Values estimated by a neural network for known or invented materials (not first-principles results)

amorphous Si41Al33Zr26 oxynitride with 24% N | ML-r2SCAN+rVV10 (remark: a learned potential made the glass) | density: 3.59 g/cm³
a-Ge$_{53}$Te$_{29}$S$_{18}$ | ML-r2SCAN+rVV10 (remark: a learned potential made the glass) | density: 4.94 g/cm³
a-In$_2$O$_3$–SiO$_2$–SnO$_2$ (42.9 mol% In$_2$O$_3$, 44.3 mol% SiO$_2$, 12.9 mol% SnO$_2$) | ML-r2SCAN+rVV10 (remark: a learned potential made the glass) | density: 5.47 g/cm³
a-Si$_{0.71}$Ca$_{0.29}$O$_{0.57}$N$_{0.76}$ | ML-r2SCAN+rVV10 (remark: a learned potential made the glass) | density: 2.88 g/cm³